K₇Mo₃O₁₃ [P1̄, no. 2] by ML-r²SCAN+U => vibrational Helmholtz free energy at 1000 K -318 meV/atom
Ag2AlGeS4 [I-4] by ML-r²SCAN => E_coh per atom 3.65 eV atom⁻¹
Ba2CuZn4Al3 [P-4m2] by ML-r²SCAN => Im ε_inter at ħω = 1.25 eV 25.0
Fr₃NbF₈ [I4̄2m, no. 121] by ML-HSE06 => estimated band-gap energy (incl. SOC) 6.23 eV